Surrogate-model predictions

{"compound": "orthorhombic iron diphosphide (010)/monoclinic calcium orthovanadate (100)", "method": "surrogate r2SCAN+rVV10", "work of separation [J/m²]": 0.6}
{"compound": "tetragonal Nb4N5(100)/tetragonal SrAu2O4(112)", "method": "surrogate r2SCAN+rVV10", "remark": "this method failed a lab check: work of separation", "work of separation [J/m²]": 4.3}
{"compound": "F-43m GaSb(110) on Fm-3m SrCl2(110)", "method": "surrogate r2SCAN+rVV10", "work of separation [J/m²]": 0.3}
{"compound": "P-3m1 HfS2(0001) on P-6m2 GaSe(0001)", "method": "surrogate r2SCAN+rVV10", "work of separation [J/m²]": 0.3}
{"compound": "tetragonal lithium hydroxide (001)/rhombohedral lanthanum aluminate (01-12)", "method": "surrogate r2SCAN+rVV10", "work of separation [J/m²]": 1}
{"compound": "cubic copper(100)/tetragonal barium orthostannate (001)", "method": "surrogate r2SCAN+rVV10", "remark": "this method failed a lab check: work of separation", "work of separation [J/m²]": 0.8}
{"compound": "tetragonal pentamolybdenum trisilicide (100)/tetragonal zinc antimonate (100)", "method": "surrogate r2SCAN+rVV10", "remark": "this method failed a lab check: work of separation", "work of separation [J/m²]": 3.6}
{"compound": "I41md NbP(101) on Pm-3m YbHg(111)", "method": "surrogate r2SCAN+rVV10", "work of separation [J/m²]": 2.2}